Formula  Functional  Valence band discontinuity ΔE_v (positive if higher in the film) [eV]
film of InGaO₃(0001) on Ba₃As₂O₈(0001)  ML-r²SCAN+rVV10 with HSE06 band edges  -2.5